Machine-learning estimates, not calculations

crystal & functional & remark & work of separation [J/m²] \\
\hline
Ti$_2$AlC(0001)/Mo$_2$C(010) junction & surrogate r2SCAN+rVV10 & - & 4.83 \\
Nb(110)/La$_2$SiO$_5$(−101) (X1 oxyorthosilicate type) stack & surrogate r2SCAN+rVV10 & this method failed a lab check: a work of adhesion's change between two substrates & 1.42 \\
I4/mmm Na4OI2(001) on I4/mmm Ba3In2O6(001) & surrogate r2SCAN+rVV10 & - & 0.28 \\
MgAg(111)/GaAs(111)A junction & surrogate r2SCAN+rVV10 & this method failed a lab check: work of separation & 1.64 \\
P-3m1 ZrS2(0001) on P21/c LaVO4(010) & surrogate r2SCAN+rVV10 & - & 0.27 \\
In(110)/PrOI(001) junction & surrogate r2SCAN+rVV10 & this method failed a lab check: work of separation & 0.22 \\
bcc W(110)/Pd$_3$S(110) junction & surrogate r2SCAN+rVV10 & - & 4.04 \\
bcc W(110)/Pd$_7$Se$_2$(001) junction & surrogate r2SCAN+rVV10 & - & 4.02 \\
Pm-3n V3Sb(110) on P42/mnm ZnF2(110) & surrogate r2SCAN+rVV10 & this method failed a lab check: work of separation & 2.23 \\
P42/mnm RuO2(101) on Pm-3m TmIn3(100) & surrogate r2SCAN+rVV10 & - & 3.03 \\
Mo(110)/LaGaO$_3$(010) (orthorhombic perovskite type) stack & surrogate r2SCAN+rVV10 & this method failed a lab check: a work of adhesion's change between two substrates & 2.88 \\
Rh(110)/ScSe(100) junction & surrogate r2SCAN+rVV10 & - & 3.18 \\
PtGe(001)/Pd(110) junction & surrogate r2SCAN+rVV10 & - & 3.75 \\
ErMg(110)/LiB$_3$O$_5$(100) junction & surrogate r2SCAN+rVV10 & this method failed a lab check: work of separation & 1.49 \\
Au$_2$O$_3$(100)/SrUO$_4$(01-12) junction & surrogate r2SCAN+rVV10 & - & 1.47 \\
Bi$_2$TeO$_5$(100)/NaCl(100) junction & surrogate r2SCAN+rVV10 & - & 0.37 \\
Pt$_2$Si(112)/P$_2$O$_5$(100) junction & surrogate r2SCAN+rVV10 & this method failed a lab check: work of separation & 0.2 \\
P63/mmc Pt2B(10-10) on Pm-3m Sr3BiN(110) & surrogate r2SCAN+rVV10 & this method failed a lab check: work of separation & 1.41 \\
Ba$_3$In$_2$O$_6$(001)/VFeSb(110) junction & surrogate r2SCAN+rVV10 & - & 1.15 \\
I4/m Hf5Te4(110) on P42/mnm MnO2(100) & surrogate r2SCAN+rVV10 & this method failed a lab check: work of separation & 1.88 \\
SmSI(0001)/SnS$_2$(0001) junction & surrogate r2SCAN+rVV10 & - & 0.16 \\
F-43m GaAs(100) on P63/mmc CuAlO2(10-10) & surrogate r2SCAN+rVV10 & - & 0.69 \\
TiTc(100)/W$_2$C(010) junction & surrogate r2SCAN+rVV10 & - & 5.52 \\
Pm-3m CoGa(110) on I4/mmm VNi3(112) & surrogate r2SCAN+rVV10 & - & 4.33 \\
SnO$_2$(110)/Ge(110) junction & surrogate r2SCAN+rVV10 & - & 1.83 \\
MgF$_2$(101)/GeS(100) junction & surrogate r2SCAN+rVV10 & - & 0.3 \\
Zr(0001)/MgWO$_4$(010) (wolframite type) stack & surrogate r2SCAN+rVV10 & this method failed a lab check: a work of adhesion's change between two substrates & 2.32 \\
YPt$_2$(100)/Al$_4$C$_3$(0001) junction & surrogate r2SCAN+rVV10 & this method failed a lab check: work of separation & 1.71 \\
Fm-3m CdF2(110) on Fdd2 Sr3P4(100) & surrogate r2SCAN+rVV10 & - & 1.44 \\
Sr$_2$PdO$_3$(001)/Bi$_4$O$_7$(010) junction & surrogate r2SCAN+rVV10 & - & 0.57 \\
Fm-3m LuS(100) on Pm-3n Nb3Au(110) & surrogate r2SCAN+rVV10 & - & 2.46 \\
ScPt(111)/SiS$_2$(100) junction & surrogate r2SCAN+rVV10 & this method failed a lab check: work of separation & 0.56 \\